Estimates for ideal, clean interfaces

| formula | theory | remark | interfacial work of separation [J/m^2] |
|---|---|---|---|
| cubic Ca(111)/orthorhombic YSi(111) stack | estimated r2SCAN+rVV10 | - | 1.45 |
| cubic GaAs(100)/cubic PtP2(100) stack | estimated r2SCAN+rVV10 | - | 1.88 |
| rhombohedral Ti8C5(01-15)/cubic PrB6(111) stack | estimated r2SCAN+rVV10 | - | 2.47 |
| P4/mbm Hf3Ge2(100) on Pnma Cd2GeAs4(001) | estimated r2SCAN+rVV10 | this method failed a lab check: work of separation | 2.43 |